All values below are estimates from a machine-learned model of what the named method would give, not calculations or measurements. Some random noise has been added.

We report the estimated HSE06 total neutral-cluster binding energy for the BeSn3V cluster in germanium as 2.4 eV.
For the Nb interstitial and substitutional Se on neighbouring sites in silicon (remark: all defects neutral), the estimated HSE06 defect-defect binding energy is about 0.87 eV.
The estimated HSE06 data give the neutral-pair binding energy for the nearest-neighbour configuration of Pt substituting for Ge and a single Zr atom replacing Si in SiGe as about 1.2 eV.
If estimated HSE06 is used for Ta occupying one Si site and one Ag atom in place of a host Si atom in adjacent positions in the SiGe, ordered as zinc blende (the real alloy is random) lattice (remark: all defects neutral), the resulting pair binding energy is 1.0 eV.
Property: binding energy (separated minus paired, all defects neutral); system: Nb at an interstitial site immediately neighbouring one C atom in place of a host Ge atom in germanium; estimated HSE06 value: 1.4 eV.
For the nearest-neighbour configuration of the N_Si substitutional defect and Pt at a site normally held by Ge in SiGe, ordered as zinc blende (the real alloy is random) (remark: all defects neutral), we find the estimated HSE06 defect-pair binding energy to be 1.9 eV.
Checked the estimated HSE06 binding energy (separated minus paired, all defects neutral) for the Fe_Ge substitutional defect and substitutional Bi on the Si site side by side in SiGe, ordered as zinc blende (the real alloy is random) and got 1.6 eV.
The short answer is that the estimated HSE06 binding energy (drop in energy from two distant neutral defects to one neutral pair) for Se at a site normally held by Ge paired with Sc at an interstitial site at nearest-neighbour distance in SiGe is 1.21 eV.
The estimated HSE06 result for the full dissociation energy (cost of separating the cluster into a vacancy and individual dopants, all neutral) of a cluster of one Be and one C substituted next to a vacancy in germanium is 0.8 eV.
Question: For a vacant site bordered by one Zn in substitutional positions in Ge (Fd-3m) with the Ta interstitial attached, what is the interstitial detachment energy (cost of moving the added interstitial far from the cluster, all species neutral) in estimated HSE06? Answer: 3.0 eV.
The value we adopt for the estimated HSE06 total binding energy (neutral cluster relative to all its separate neutral parts, positive if bound) of a vacancy decorated with two Bi and two Zn on adjacent substitutional sites in germanium is 5.7 eV.
As for As at a site normally held by Ge and one Nb atom in an interstitial position on neighbouring sites in SiGe (F-43m), the association energy (energy released on pairing, with all species neutral) with estimated HSE06 comes out at 0.75 eV.
At the estimated HSE06 level, the pair dissociation energy (energy needed to split the neutral pair into isolated neutral defects) for interstitial Zn adjacent to one S atom in place of a host Si atom in Si is 2.1 eV.
Method: estimated HSE06; property: pair binding energy; structure: an interstitial Cr atom with substitutional Sr on the Ge site as its nearest neighbour in Ge (remark: all defects neutral); value: 2.3 eV.
What does estimated HSE06 give for the interstitial trapping energy of a vacancy decorated with two As on adjacent substitutional sites in silicon after capturing one Li atom in an interstitial position (remark: all defects neutral)? 1.8 eV.
Going by estimated HSE06, the binding energy of the added interstitial for the vacancy-dopant cluster S4V in silicon with the Cl interstitial attached (remark: all defects neutral) should be 2.07 eV.
Estimated HSE06 predicts the full dissociation energy (cost of separating the cluster into a vacancy and individual dopants, all neutral) for a complex of one vacancy and one Al and three S on adjoining lattice sites in Si to be 9.5 eV.
The estimated HSE06 value of the association energy (energy released on pairing, with all species neutral) for a single vanadium interstitial in the first coordination shell of the Na interstitial in Ge (Fd-3m) is 1.3 eV.
